| Compound | Functional | Remark | Static k value |
|---|---|---|---|
| amorphous Nb54As19Se16S11 | ML-DFT (r2SCAN) | a learned potential made the glass | 18.6 |
| amorphous B59C19H22 (ρ = 1.436 g/cm³) | ML-DFT (r2SCAN) | a learned potential made the glass | 7.6 |
| amorphous 71.8HfO2–28.2Ta2O5 (mol%) | ML-DFT (r2SCAN) | a learned potential made the glass | 18.8 |
| amorphous Ga20As32Ge11Se37 | ML-DFT (r2SCAN) | a learned potential made the glass | 14.2 |
| amorphous 68.1B2O3–31.9HfO2 (mol%) | ML-DFT (r2SCAN) | a learned potential made the glass | 5.76 |
| amorphous Sr0.98Y0.02O0.404N0.404 | ML-DFT (r2SCAN) | a learned potential made the glass | 15.9 |
| amorphous 51.6Ta2O5–36.1ZrO2–12.3Al2O3 (mol%) | ML-DFT (r2SCAN) | a learned potential made the glass | 17.5 |
| amorphous 89Y2O3–11Al2O3 (mol%) | ML-DFT (r2SCAN) | a learned potential made the glass | 17.5 |
| amorphous Si69B14La9Y8 oxide | ML-DFT (r2SCAN) | a learned potential made the glass | 6.11 |
| amorphous 50TiO2–40HfO2–10SiO2 (mol%) | ML-DFT (r2SCAN) | a learned potential made the glass | 20.5 |
| amorphous 56.8SiO2–37.9ZrO2–5.3B2O3 (mol%) | ML-DFT (r2SCAN) | a learned potential made the glass | 8.0 |
| amorphous 41ZnO–23SiO2–23MgO–13SnO2 (mol%) | ML-DFT (r2SCAN) | a learned potential made the glass | 10.3 |